Machine-learning estimates, not calculations

baddeleyite-type HfO2, (Nb_Hf + Te_O) complex by ML-predicted HSE06 -> pairing energy (neutral defects, > 0 is attractive) 0.61 eV
4H-SiC [#186], (P_Si + Li_i) complex by surrogate HSE06 -> pairing energy ((P_Si–Li_i)²⁺ formed from P_Si⁺ + Li_i⁺, > 0 is attractive) -0.43 eV